Machine-learning estimates, not calculations

Within estimated r2SCAN+rVV10, the cubic LaRh₂ (110)/cubic BP (110) interface (remark: this method failed a lab check: work of separation) is found to have a work of separation W_sep of 2.94 J/m^2.
Cmcm ScGe(001) on I4/mmm Sr2TiO4(110) was studied in estimated r2SCAN+rVV10 (remark: this method failed a lab check: work of separation), where its work of separation W_sep equals 1.53 J/m^2.